Estimated by a model fitted to DFT

crystal & theory & remark & work of separation W_sep [J m-2] \\
\hline
Y2C3 (100)/GaAs (100) junction & ML-estimated r2SCAN+rVV10 & this method failed a lab check: work of separation & 2.2 \\
MnIr (110)/CuAu (110) junction & ML-estimated r2SCAN+rVV10 & - & 3.45 \\
RuAl (110)/Mo2N (101) junction & ML-estimated r2SCAN+rVV10 & - & 4.75 \\
I41md NbAs(001) on Pnnm Ti2Se(100) & ML-estimated r2SCAN+rVV10 & - & 3.81 \\
Zr3Te (110)/Nb3Te (100) junction & ML-estimated r2SCAN+rVV10 & - & 3.63 \\
tetragonal MoO2 (101)/AlP (110) junction & ML-estimated r2SCAN+rVV10 & this method failed a lab check: work of separation & 1.35 \\
P42/nmc Zn3P2(001) on P-4m2 InGaP2(001) [zincblende (100)] & ML-estimated r2SCAN+rVV10 & - & 1.13 \\
CuAl2 (110)/YN (100) junction & ML-estimated r2SCAN+rVV10 & this method failed a lab check: work of separation & 1.59 \\